Surrogate-model predictions

calcium(111) coating on N-terminated tantalum nitride (0001) (tungsten carbide type) by ML-estimated r2SCAN+rVV10 (remark: this method has passed no lab check, and failed one on pairs that react) -> interfacial work of separation 4.53 J/m²
P42/mnm MgSb2O6(001) on R-3m KNdTe2(10-14) by ML-estimated r2SCAN+rVV10 -> interfacial work of separation 1.74 J/m²